Estimated by a model fitted to DFT

| crystal | method | remark | W_sep [J/m^2] |
|---|---|---|---|
| Mo3Te4(01-12) (R-3) covered by Pb(100) (Fm-3m) | estimated r2SCAN+rVV10 | - | 0.56 |
| C2 Ni5Ge3(100) on R-3m Al4C3(0001) | estimated r2SCAN+rVV10 | this method failed a lab check: work of separation | 2.03 |
| PbS(111) (Fm-3m) covered by Zr2N2S(0001) (P63/mmc) | estimated r2SCAN+rVV10 | - | 0.44 |
| Pm-3m SrZrO3(100) on P42/ncm AuI(001) | estimated r2SCAN+rVV10 | - | 0.42 |
| CuBr(100) (F-43m) covered by Al2O3(0001) (R-3c) | estimated r2SCAN+rVV10 | - | 0.62 |
| Sr(111) coating on BaO-terminated BaTiO3(001) | estimated r2SCAN+rVV10 | this method failed a lab check: a work of adhesion's change between two substrates | 0.44 |
| CsAu(100) (Pm-3m) covered by TaMoN(001) (P4/nmm) | estimated r2SCAN+rVV10 | this method failed a lab check: work of separation | 0.9 |
| P-3m1 La2O2S(01-11) on P-3m1 Cs2PtC2(10-10) | estimated r2SCAN+rVV10 | - | 0.26 |
| Mo2GaC(0001) (P63/mmc) covered by Nb3Te(110) (Pm-3n) | estimated r2SCAN+rVV10 | - | 4.92 |
| Pm-3m TbMg(100) on F-43m NiMnSb(100) | estimated r2SCAN+rVV10 | - | 3.19 |
| Cmcm TaB(111) on Pnma SrH2(100) | estimated r2SCAN+rVV10 | this method failed a lab check: work of separation | 1.91 |
| GaP(110) (F-43m) covered by Bi3Se4(0001) (R-3m) | estimated r2SCAN+rVV10 | this method failed a lab check: work of separation | 0.71 |
| R-3m Ge4As2Te7(0001) on P-3m1 MgI2(0001) | estimated r2SCAN+rVV10 | - | 0.23 |
| FeNi3(110) (Pm-3m) covered by TiAl3(112) (I4/mmm) | estimated r2SCAN+rVV10 | - | 4.51 |
| NiAs(10-10) (P63/mmc) covered by Mo3Al2C(110) (P4132) | estimated r2SCAN+rVV10 | - | 2.78 |
| KAgO(110) (I4/mmm) covered by Ta5Ge3(110) (I4/mcm) | estimated r2SCAN+rVV10 | this method failed a lab check: work of separation | 2.61 |
| Ti(10-10) (P63/mmc) covered by LaPt2(100) (Fd-3m) | estimated r2SCAN+rVV10 | - | 3.78 |
| TiN(001) coating on Si-terminated RuSi(111) | estimated r2SCAN+rVV10 | this method has passed no lab check, and failed one on pairs that react | 1.79 |
| Gd2BiO2(001) (I4/mmm) covered by MnPt(101) (P4/mmm) | estimated r2SCAN+rVV10 | - | 2.75 |
| RbF(100) (Fm-3m) covered by CaGa2As2(10-14) (R-3m) | estimated r2SCAN+rVV10 | - | 0.53 |
| KHoS2(0001) (R-3m) covered by MgPd(110) (Pm-3m) | estimated r2SCAN+rVV10 | this method failed a lab check: work of separation | 0.3 |
| SrIn2O4(001) (Pnma) covered by HfN(100) (Fm-3m) | estimated r2SCAN+rVV10 | this method failed a lab check: work of separation | 2.8 |
| LaAlO3(01-12) (R-3c) covered by NaCl(110) (Fm-3m) | estimated r2SCAN+rVV10 | - | 0.71 |
| LaMg(110) (Pm-3m) covered by TbMg(110) (Pm-3m) | estimated r2SCAN+rVV10 | - | 1.78 |